# Properties predicted by machine learning for materials that may not exist

AgMg₃₁O₃₂ (space group P4/mmm, No. 123) (300 K) was studied in ML-r2SCAN+U, where its 50% thermal conductivity accumulation frequency equals 82.4 cm⁻¹.

Within ML-r2SCAN+U, Zn₂Al₃MoO₈ (space group R3̄m, No. 166) (300 K) is found to have a 50% thermal conductivity accumulation frequency of 84.8 cm⁻¹.

AgNbO3 (space group Cmcm) (at 300 K) was studied in ML-r2SCAN, where its 50% thermal conductivity accumulation frequency equals 157 cm⁻¹.

Within ML-r2SCAN, Y3AgGeS7 (space group P21) (at 300 K) is found to have a 50% thermal conductivity accumulation frequency of 36.8 cm⁻¹.

Ba₃Mg₂Si₂Sn₂ (space group Cc, No. 9) (300 K) was studied in ML-r2SCAN, where its 50% thermal conductivity accumulation frequency equals 33.1 cm⁻¹.

Bi₂NiSeO₆ (space group R3, No. 146) (300 K) was studied in ML-r2SCAN+U, where its 50% thermal conductivity accumulation frequency equals 36.4 cm⁻¹.

Within ML-r2SCAN, CaAl2F8 (space group I422) (at 300 K) is found to have a 50% thermal conductivity accumulation frequency of 80.3 cm⁻¹.

Within ML-r2SCAN, Ca₂MnSb₂ (space group Cmc2₁, No. 36) (300 K) is found to have a 50% thermal conductivity accumulation frequency of 36.0 cm⁻¹.